Estimates, from a fitted model

# ML-estimated thermal conductivity λ [W/mK]; ML-estimated thermal expansion coefficient [10⁻⁶/K]; ML-estimated average volume per atom [Å³]
P-4c2 Mn2Ge3: 6.4 18.2 14.80
Ge0.8CdSi0.2P2: 6.1 5.8 22.0
Ag3SnAs7: 1.0 13.8 22.3
monoclinic CsN2 (#14): 1.5 32.7 25.4
Rh2CuAg4S6: 0.63 10.8 18.21
Fe2.55Nb0.04Al0.24O4: 7.5 9.4 10.30
Ru(TeO4)2: 11 6.3 11.89
CsBiSeO: 0.60 23.7 29.7
Zr0.93Y0.07O1.926: 3.9 8.8 11.56
CuBiReO: 9 10.2 17.21
K6HoGa2As4P: 0.9 24.0 29.8
BaGe2O6Sr: 2.0 10.7 15.36
germanium carbide: 536 3.4 11.92
AlRuO2: 110 6.9 10.28
Li2YEuH8: 3.9 19.6 10.12
AsPb2IO7: 0.9 18.5 15.80
I-42d InGaBi2: 3.3 6.2 33.9
In0.97Ga0.03As: 13 5.2 27.7
AgGa5Se8: 1.6 9.2 24.5
CaTmIn: 9 16.2 29.3
TiO3: 4.9 13.0 10.99
Cd8Hg2Ge2Bi2Te15: 0.48 13.1 31.7
C2/m Ba8P2O13: 1.4 15.1 17.08
EuBe2Sb2: 6.6 11.7 22.7